ML-DFT-r2SCAN predicts that Co7Ti (space group Fm-3m) has an absorption of a small sphere in water (400 to 700 nm) of 10.5 μm²/μm³.
ML-DFT-r2SCAN gives AuBeY (space group Pnma) an absorption of a small sphere in water (400 to 700 nm) of 28.3 μm²/μm³.